Estimates for ideal, clean interfaces

We ran estimated r2SCAN+rVV10 on anti-PbCl2-type Cs$_{2}$S(100) with a TaN(10$\bar{1}$1) [P$\bar{6}$m2] overlayer (remark: this method failed a lab check: work of separation) and found that its work per unit area to separate the interface into two free surfaces is 0.46 J/m^2.
We ran estimated r2SCAN+rVV10 on tetragonal CoPt(101) with a cubic CoAl(110) overlayer and found that its work per unit area to separate the interface into two free surfaces is 4.49 J/m^2.
We ran estimated r2SCAN+rVV10 on cubic CeO$_{2}$(111) with a fluorite-type PrH$_{2}$(111) overlayer (remark: this method failed a lab check: work of separation) and found that its work per unit area to separate the interface into two free surfaces is 2.44 J/m^2.
We ran estimated r2SCAN+rVV10 on cubic BP(100) with a rock-salt PaAs(100) overlayer (remark: this method failed a lab check: work of separation) and found that its work per unit area to separate the interface into two free surfaces is 2.32 J/m^2.
When tetragonal MgF$_{2}$(101) with a hexagonal TiB$_{2}$(10$\bar{1}$1) overlayer is calculated with estimated r2SCAN+rVV10 (remark: this method failed a lab check: work of separation), the work per unit area to separate the interface into two free surfaces is 0.95 J/m^2.
We ran estimated r2SCAN+rVV10 on orthorhombic InSbS$_{3}$(001) with a tetragonal CuAl$_{2}$(101) overlayer (remark: this method failed a lab check: work of separation) and found that its work per unit area to separate the interface into two free surfaces is 0.84 J/m^2.
We ran estimated r2SCAN+rVV10 on Pm-3m TmIn3(110) on F-43m BP(110) (remark: this method failed a lab check: work of separation) and found that its work per unit area to separate the interface into two free surfaces is 2.14 J/m^2.
When Ag(001) on MgGa$_{2}$O$_{4}$(001) is calculated with estimated r2SCAN+rVV10 (remark: this method failed a lab check: a work of adhesion's change between two substrates), the reversible work per unit area to separate the interface into two free surfaces is 0.82 J/m^2.
We ran estimated r2SCAN+rVV10 on Fd-3m ZnCr2O4(110) on Cmc21 BaZnF4(010) and found that its work per unit area to separate the interface into two free surfaces is 0.91 J/m^2.
We ran estimated r2SCAN+rVV10 on Fm-3m Ca(111) on I4/mmm WSi2(110) and found that its work per unit area to separate the interface into two free surfaces is 2.29 J/m^2.
When P42/mnm V8N(100) on Fd-3m TiW(100) [bcc (100)] is calculated with estimated r2SCAN+rVV10, the work per unit area to separate the interface into two free surfaces is 4.75 J/m^2.
When bcc Mo(110) with a cubic Nb$_{3}$Ge(100) overlayer is calculated with estimated r2SCAN+rVV10, the work per unit area to separate the interface into two free surfaces is 4.48 J/m^2.
We ran estimated r2SCAN+rVV10 on B2 ErMg(111) with a fcc Pt(111) overlayer and found that its work per unit area to separate the interface into two free surfaces is 4.83 J/m^2.
When TiSi$_{2}$(001) [Cmcm] with a hexagonal Zn(10$\bar{1}$0) overlayer is calculated with estimated r2SCAN+rVV10, the work per unit area to separate the interface into two free surfaces is 1.74 J/m^2.
We ran estimated r2SCAN+rVV10 on cubic RbAu(110) with a tetragonal Nb$_{5}$Ge$_{3}$(110) overlayer (remark: this method failed a lab check: work of separation) and found that its work per unit area to separate the interface into two free surfaces is 1.4 J/m^2.
We ran estimated r2SCAN+rVV10 on Pm-3n V3Si(110) on Pbam Ru5Si3(110) and found that its work per unit area to separate the interface into two free surfaces is 5.65 J/m^2.